Estimated by a model fitted to DFT

| formula | method | remark | result |
|---|---|---|---|
| TiAl (101)/MgWO4 (−111) stack | ML-predicted r2SCAN+rVV10 | this method failed a lab check: a work of adhesion's change between two substrates | separation work 1.61 J m-2 |
| Cd (0001)/CaTiO3 (100) stack | ML-predicted r2SCAN+rVV10 | this method failed a lab check: a work of adhesion's change between two substrates | separation work 0.52 J m-2 |
| AlAs (110)/SiC2N4 (100) stack | ML-predicted r2SCAN+rVV10 | - | ideal work of separation (W_sep) 0.8 J m-2 |
| C2/m HgCdO2(11-1) on P63/mmc LiNbO2(0001) | ML-predicted r2SCAN+rVV10 | - | ideal work of separation (W_sep) 1.13 J m-2 |
| Pnma TiB(001) on Pbcm CaNb2O4(100) | ML-predicted r2SCAN+rVV10 | this method failed a lab check: work of separation | ideal work of separation (W_sep) 2.72 J m-2 |
| Ni3S2 (10-11)/V3Sn (100) stack | ML-predicted r2SCAN+rVV10 | - | ideal work of separation (W_sep) 2.95 J m-2 |
| Ca (001)/VN (110) stack | ML-predicted r2SCAN+rVV10 | this method has passed no lab check, and failed one on pairs that react | separation work 2.62 J m-2 |
| MgO2H2 (0001)/Si2N2O (100) stack | ML-predicted r2SCAN+rVV10 | - | ideal work of separation (W_sep) 1 J m-2 |
| cubic GeTe (110)/InAs (100) stack | ML-predicted r2SCAN+rVV10 | - | ideal work of separation (W_sep) 0.52 J m-2 |
| Cmcm YGe3(010) on Fm-3m K2SnCl6(110) | ML-predicted r2SCAN+rVV10 | this method failed a lab check: work of separation | ideal work of separation (W_sep) 1.8 J m-2 |
| CaAg (111)/Na2S (111) stack | ML-predicted r2SCAN+rVV10 | this method failed a lab check: work of separation | ideal work of separation (W_sep) 0.54 J m-2 |
| Ru4Si3 (010)/BiO2 (100) stack | ML-predicted r2SCAN+rVV10 | this method failed a lab check: work of separation | ideal work of separation (W_sep) 1.25 J m-2 |
| LiTl (110)/GeAsSe (001) stack | ML-predicted r2SCAN+rVV10 | this method failed a lab check: work of separation | ideal work of separation (W_sep) 0.58 J m-2 |
| RuAl (100)/OsP2 (010) stack | ML-predicted r2SCAN+rVV10 | this method failed a lab check: work of separation | ideal work of separation (W_sep) 4.72 J m-2 |
| MoSi2 (110)/Pr (0001) stack | ML-predicted r2SCAN+rVV10 | - | ideal work of separation (W_sep) 3.02 J m-2 |
| Fm-3m Pd(110) on P4/mbm Mo3B2(100) | ML-predicted r2SCAN+rVV10 | - | ideal work of separation (W_sep) 4.73 J m-2 |
| Pbcn AlTaO4(010) on Fm-3m PbTe(110) | ML-predicted r2SCAN+rVV10 | - | ideal work of separation (W_sep) 0.49 J m-2 |
| In (101)/W5Si3 (101) stack | ML-predicted r2SCAN+rVV10 | this method has passed no lab check, and failed one on pairs that react | separation work 2.28 J m-2 |
| Ta4AlC3 (0001)/Zr3AlN (001) stack | ML-predicted r2SCAN+rVV10 | - | ideal work of separation (W_sep) 3.77 J m-2 |
| NbAu2 (10-10)/CaO2H2 (0001) stack | ML-predicted r2SCAN+rVV10 | this method failed a lab check: work of separation | ideal work of separation (W_sep) 1.6 J m-2 |
| CaAg (010)/V2GaC (0001) stack | ML-predicted r2SCAN+rVV10 | - | ideal work of separation (W_sep) 2.22 J m-2 |
| Nb3Al2C (110)/cubic SrZrO3 (110) stack | ML-predicted r2SCAN+rVV10 | this method failed a lab check: work of separation | ideal work of separation (W_sep) 2.01 J m-2 |
| RuAl (110)/RbHoO2 (10-14) stack | ML-predicted r2SCAN+rVV10 | this method failed a lab check: work of separation | ideal work of separation (W_sep) 1.01 J m-2 |
| ferroelectric orthorhombic HfO2 (100)/InBO3 (10-14) stack | ML-predicted r2SCAN+rVV10 | - | ideal work of separation (W_sep) 1.32 J m-2 |